* β-Al1.5In0.25Ga0.25O3/β-Al1.25Ga0.75O3 on β-AlGaO3(001): an ML model of a dielectric-dependent hybrid + spin-orbit coupling (remark: this method failed a lab check) valence band step from β-Al1.25Ga0.75O3 to β-Al1.5In0.25Ga0.25O3 -0.03 eV